Machine-learning estimates, not calculations

- Ni₃Sn₄(001) deposited on CrB(111): ML-estimated r²SCAN+rVV10 work of separation 2.77 J/m²
- SiSe₂(100) deposited on BiNbO₄(010): ML-estimated r²SCAN+rVV10 work of separation 0.18 J/m²
- NdCd(110) deposited on YAlO₃(001): ML-estimated r²SCAN+rVV10 (remark: this method failed a lab check: work of separation) work of separation 1.85 J/m²
- LiC(011) deposited on Ca₂Nb₂O₇(110): ML-estimated r²SCAN+rVV10 work of separation 0.8 J/m²
- Cu₂HgSiTe₄(001) deposited on ZnTe(100): ML-estimated r²SCAN+rVV10 work of separation 0.8 J/m²
- Ti₂GaN(0001) deposited on TlF₃(101): ML-estimated r²SCAN+rVV10 (remark: this method failed a lab check: work of separation) work of separation 8.9 J/m²
- Sb₂S₃(100) deposited on TlCl(110): ML-estimated r²SCAN+rVV10 work of separation 0.33 J/m²
- Sb(0001) on ReO3(110) (rhenium trioxide structure): ML-estimated r²SCAN+rVV10 (remark: this method has passed no lab check, and failed one on pairs that react) work of separation 0.33 J/m²